Estimated by a model fitted to DFT

Task: estimate the ML-estimated r²SCAN+rVV10 result for InP(110) covered by YGe(010) (remark: this method failed a lab check: work of separation).
Answer: work of interfacial separation 1.54 J/m^2

Task: estimate the ML-estimated r²SCAN+rVV10 result for I4/mmm ZrAl3(001) on F-43m GaP(110) (remark: this method failed a lab check: work of separation).
Answer: work of interfacial separation 1.55 J/m^2

Q: What does ML-estimated r²SCAN+rVV10 give for P4/mmm TaRu(101) on F-43m CdTe(100) (remark: this method failed a lab check: work of separation)?
A: The work of interfacial separation is 1.8 J/m^2.

Task: estimate the ML-estimated r²SCAN+rVV10 result for Pt2Ge3(001) covered by VNi3(101).
Answer: work of interfacial separation 3.77 J/m^2

Q: What does ML-estimated r²SCAN+rVV10 give for Ba3MgNb2O9(01-11) covered by B6P(10-11)?
A: The work of interfacial separation is 1.53 J/m^2.

Q: What does ML-estimated r²SCAN+rVV10 give for Ag(110) covered by CoGe2(111)?
A: The work of interfacial separation is 1.75 J/m^2.

Task: estimate the ML-estimated r²SCAN+rVV10 result for RbLuSe2(0001) covered by Ru(10-11) (remark: this method failed a lab check: work of separation).
Answer: work of interfacial separation 0.48 J/m^2

Task: estimate the ML-estimated r²SCAN+rVV10 result for Im-3m W(100) on Pmn21 Te2SO7(110) (remark: this method failed a lab check: work of separation).
Answer: work of interfacial separation 2.62 J/m^2

Task: estimate the ML-estimated r²SCAN+rVV10 result for Mo(100) covered by TaP(001).
Answer: work of interfacial separation 4.83 J/m^2

Q: What does ML-estimated r²SCAN+rVV10 give for Bi(0001) on Mo5Si3(101) (W5Si3 structure) (remark: this method has passed no lab check, and failed one on pairs that react)?
A: The work of separation (WoS) is 1.75 J/m^2.

Task: estimate the ML-estimated r²SCAN+rVV10 result for KTaO3(110) covered by CdSiAs2(101).
Answer: work of interfacial separation 0.74 J/m^2

Q: What does ML-estimated r²SCAN+rVV10 give for CaIr2P2(10-10) covered by Zr9S2(001) (remark: this method failed a lab check: work of separation)?
A: The work of interfacial separation is 3.14 J/m^2.